A fitted model's guesses for real and hypothetical materials:

formula  space group  case  method  surface energy γ [J m-2]
Si6ON  R32  (10-11) surface  ML-DFT (r2SCAN)  1.00
orthorhombic iron(III) titanate  Cmcm, #63  (131) facet  ML-DFT (r2SCAN)  0.96